Estimates, from a fitted model

For each compound: ML-estimated Young's modulus [GPa]; ML-estimated atomic volume Ω [Å³]
MnTiCN: 304 9.7
Sr(HO)2: 48.4 12.0
Ni2TiGe2 (space group I4/mmm): 141 13.9
Dy2Gd: 59 32
Ga3CrNbEu3O13: 174 12.3
Nb3HfSi4: 290 15.7
Mo0.94C0.06N0.97 (space group Fm-3m): 474 9.9
Se0.2O0.8N0.935: 16.0 14.6
Ta0.33Cu0.335Al0.3015Ga0.0335 (space group P6_3/mmc): 242 14.5
Mg2.99Sm0.01Sb1.78As0.22: 42.3 26
Ta3.7Zr1.3Si3: 313 16.4
Zr2SnSi: 174 20
Ti0.8Al0.2N: 456 9.4